Machine-learning estimates, not calculations

ML-r2SCAN+rVV10 predicts that the PbI₂(0001)/BeO(101̄0) interface has a work of separation of 0.3 J/m².
ML-r2SCAN+rVV10 gives the FeNi(001)/RbHgF₃(100) interface (remark: this method failed a lab check: work of separation) a work of separation of 3.3 J/m².
ML-r2SCAN+rVV10 gives Pd(111) on LiGaO2(010) (β-NaFeO2 structure) (remark: this method failed a lab check: a work of adhesion's change between two substrates) a work of separation of 1.4 J/m².
ML-r2SCAN+rVV10 gives an Au(001) coating on Ca-terminated CaZrO₃(010) (remark: this method failed a lab check: a work of adhesion's change between two substrates) a work of separation of 1 J/m².
ML-r2SCAN+rVV10 predicts that Pbam Ru5Si3(010) on R-3c NdAlO3(01-12) (remark: this method failed a lab check: work of separation) has a work of separation of 1.6 J/m².
ML-r2SCAN+rVV10 predicts that the LaSn₃(110)/ThNi₂(101̄0) interface has a work of separation of 3.3 J/m².
ML-r2SCAN+rVV10 predicts that P-3m1 TiSe2(0001) on Fd-3m Bi2Ru2O7(111) has a work of separation of 0.9 J/m².
ML-r2SCAN+rVV10 gives Fm-3m TiC(100) on I4/mmm TaNi2(001) a work of separation of 4.6 J/m².
ML-r2SCAN+rVV10 gives the AgGaS₂(110)/GaP(110) interface a work of separation of 0.9 J/m².
ML-r2SCAN+rVV10 predicts that the LaNi₂(100)/Fe₂O₃(011̄2) interface (remark: this method failed a lab check: work of separation) has a work of separation of 2.8 J/m².
ML-r2SCAN+rVV10 predicts that the YGe(010)/NaO(101̄0) interface (remark: this method failed a lab check: work of separation) has a work of separation of 1.4 J/m².
ML-r2SCAN+rVV10 predicts that the BiCuS₂(100)/CdBr₂(0001) interface has a work of separation of 0.3 J/m².